ReNbGe in #189; ML-r²SCAN; shear modulus 106 GPa
amorphous Si55Sr24Bi21 oxide; ML-r2SCAN+rVV10 (remark: a learned potential made the glass); density 4.37 g/cm³
Nd2AsF3 in Pbcn, (001) surface, from the bulk band edges; ML-HSE06 (remark: 4f levels left out); ionization potential 4.55 eV
PtSb(10$\bar{1}$1) [P6$_{3}$/mmc]/ZnGa$_{2}$O$_{4}$(110) [Fd$\bar{3}$m]; ML-r2SCAN+rVV10 with HSE06 band edges (remark: this method failed a lab check); electron barrier 1.18 eV
Sr$_{5}$As$_{2}$N$_{7}$ in #1; ML-r²SCAN; mean electron effective mass 2.44 electron masses
IrRhCaP$_{2}$ in #154; ML-r²SCAN; shear modulus 55 GPa
CaCO$_{3}$ (calcium carbonate) in #59, migration of the calcium vacancy, ion charge: 2, path: the easiest; ML-HSE06 on a learned potential's paths; migration barrier 1.24 eV
SnCd$_{2}$GeP$_{4}$ in #82; ML-r²SCAN; mean electron effective mass 0.091 electron masses
Sr$_{3}$LiSiS$_{3}$ in #217, V$_{S}^{0}$ defect, S-rich regime; ML-r²SCAN; formation energy 5.11 eV
PbSnO3 in R-3, at 300 K; ML-r²SCAN; isotopically pure lattice thermal conductivity 8.3 W/(m K)
non-crystalline Mg$_{30.7}$Zr$_{10.53}$Ga$_{1.75}$Si$_{0.88}$O$_{56.14}$; ML-r2SCAN+rVV10 (remark: a learned potential made the glass); formation energy -3.09 eV/atom
non-crystalline SbPSe (atomic ratio Sb:P:Se = 73:5:22); ML-r2SCAN+rVV10 (remark: a learned potential made the glass); Young's modulus 28.7 GPa
Ta$_{3}$W in #123, (113) surface plane; ML-r²SCAN; work function 4.14 eV
ZnPtCrO3 in P-1, Pt and Zn on each other's sites, charge: 0; ML-r2SCAN+U; energy to exchange two nearby atoms 1.64 eV
Ta$_{3}$CoO$_{9}$ in #56; ML-r2SCAN+U; predicted band gap 1.94 eV
Ba3Al2As4 in C2/c, As migration by the vacancy mechanism, charge: -3, path: the easiest; ML-HSE06 on a learned potential's paths; migration barrier 0.96 eV
NiTa$_{3}$KCsC$_{4}$N$_{7}$ in #2, (001) surface plane, from the bulk band edges; ML-r²SCAN; ionization potential 2.23 eV
junction between KTaO$_{3}$ and NaSbO$_{3}$, coherently strained to (001)-oriented BaTiO$_{3}$; an ML model of a dielectric-dependent hybrid + SOC (remark: this method failed a lab check); hole barrier from the first layer into the second 0.36 eV
Cs$_{2}$ZnOsC$_{6}$N$_{6}$ in #225; ML-r²SCAN; formation energy -0.23 eV per atom
non-crystalline La$_{19.5}$Al$_{9.9}$Ti$_{5.7}$Si$_{3.1}$O$_{61.8}$; ML-r²SCAN (remark: a learned potential made the glass); formation energy -3.42 eV/atom
LiHgZn2BS5 in P1, N on S's site; an ML model of the study of a defect (r2SCAN+rVV10, against HSE06's band edges, with one trapped carrier's self-interaction removed) (remark: further charges may be stable); defect's formation energy in mid-gap, under the growth that favours it 2.99 eV
Bi2SbSe5 in C2/m; ML-r²SCAN; hole mass 0.60 m_e
ZnCu$_{3}$S$_{8}$ in #148; ML-r2SCAN+rVV10; mean linear thermal expansion at 300 K 14.1 ppm/K
IrBaP in #198; ML-r²SCAN; resistivity at 300 K 59 μΩ cm